Predictions of a model fitted to DFT

| formula | symmetry | method | ρλ product along the least favorable axis [×10⁻¹⁶ Ω m²] |
|---|---|---|---|
| LaRu2In2 | Cm | ML-r2SCAN | 44 |
| ZnCuNiPd | Fmmm | ML-r2SCAN | 12 |
| Ca4NiCu | P6_222 | ML-r2SCAN | 30 |
| CuAu8Al2 | C2/m | ML-r2SCAN | 15 |
| Pt13Ag3 | P-6m2 | ML-r2SCAN | 12 |
| CdNbAs | P4/nmm | ML-r2SCAN | 62 |
| Nb3MoRh4 | Pmmm | ML-r2SCAN | 9 |
| Co3NiP4 | Pm | ML-r2SCAN | 24 |
| Cu5Sn4Bi2Sb3P3 | I4 | ML-r²SCAN+rVV10 | 58 |
| CaPdAl9 | P6_3/mmc | ML-r2SCAN | 20 |
| Ho5Al2Cu3Ge3Pd2 | P63/mmc | ML-r2SCAN | 59 |
| Ca2LaTh4Ga2 | P2_1/c | ML-r2SCAN | 42 |